{"compound": "Ir₃Sc₅", "space_group": "P6₃/mcm, #193", "method": "ML-DFT-r2SCAN", "localized surface plasmon resonance quality factor −ε1/ε2 at 633 nm": 0.11}
{"compound": "V4TiN5", "space_group": "I4/mmm", "method": "ML-DFT-r2SCAN", "localized surface plasmon resonance quality factor −ε1/ε2 at 633 nm": 0.49}
{"compound": "Pd₃AgIn₄Zn₃Sc", "space_group": "P4/mmm, #123", "method": "ML-DFT-r2SCAN", "localized surface plasmon resonance quality factor −ε1/ε2 at 633 nm": 0.57}
{"compound": "La3Ag2In", "space_group": "Cmmm", "method": "ML-DFT-r2SCAN", "localized surface plasmon resonance quality factor −ε1/ε2 at 633 nm": 0.23}
{"compound": "Y5SiTe5", "space_group": "C2/m", "method": "ML-DFT-r2SCAN", "localized surface plasmon resonance quality factor −ε1/ε2 at 633 nm": 0.01}
{"compound": "Ru₂RhV₅", "space_group": "I4/mmm, #139", "method": "ML-DFT-r2SCAN", "localized surface plasmon resonance quality factor −ε1/ε2 at 633 nm": 0.05}
{"compound": "YSrMg2", "space_group": "Fm-3m", "method": "ML-DFT-r2SCAN", "localized surface plasmon resonance quality factor −ε1/ε2 at 633 nm": 0.26}
{"compound": "Ba3Mg3Fe2Zn", "space_group": "P-62m", "method": "ML-DFT-r2SCAN", "localized surface plasmon resonance quality factor −ε1/ε2 at 633 nm": 0.38}